Calculated results with some random noise added

Task: estimate the approximate HSE06 result for the nearest-neighbour configuration of the O vacancy and the F-on-O substitution in C-type Y2O3 (remark: F_O–v_O(-1) has rearranged away from the named sites).
Answer: ε(0/-1) referenced to the valence band edge 5.22 eV